Crystal & Symmetry & Functional & Ranganathan–Ostoja-Starzewski anisotropy index \\
\hline
B1 Pd6 Te2 & Fm-3m & ML-r2SCAN & 1.02 \\
Al2 Hf6 Ru1 & P-62m & ML-r2SCAN & 0.130 \\
Ag6 Au1 Zn2 & C2/m & ML-r2SCAN & 2.9 \\
C3H12Ge2N2Se7 & P21 & ML-r²SCAN+rVV10 & 0.91 \\
Fe3 Ir1 Zr4 & Pmmm & ML-r2SCAN & 0.226 \\
Co3 Fe3 Ir2 Pt4 & Pc & ML-r2SCAN & 0.60 \\
Cd1 Mg2 S12 Sr9 & P4/mmm & ML-r²SCAN+rVV10 & 0.237 \\
Ge2 La1 Ru1 V4 & P4/mmm & ML-r2SCAN & 0.59 \\